| compound | theory | remark | n-type Schottky barrier [eV] |
|---|---|---|---|
| monolayer TiS3 on TiS2 | ML-r2SCAN+rVV10 with HSE06 band edges | this method failed a lab check | 0.88 |
| monolayer SnO on Pd(100) | ML-r2SCAN+rVV10 with HSE06 band edges | this method failed a lab check | 2.08 |
| monolayer InSe on Pt(110) | ML-r2SCAN+rVV10 with HSE06 band edges | this method failed a lab check | 0.59 |
| 1L Bi2Se3 supported on NiAl (110) | ML-r2SCAN+rVV10 with HSE06 band edges | this method failed a lab check | -0.71 |